Machine-learning estimates, not calculations

1. HfO2 (Pca21), first-neighbour pair formed by one Al atom in place of a host Hf atom and an extra Ni atom between lattice sites: surrogate HSE06 stabilization energy of the pair in Al_Hf(-1) + Ni_i(+2) → Al_Hf–Ni_i(+1) 1.3 eV
2. 4H-SiC, Si on C's site next to interstitial Cl: ML-estimated HSE06 (remark: shallow levels aren't counted) ε(+2/+1) above the valence band maximum 0.38 eV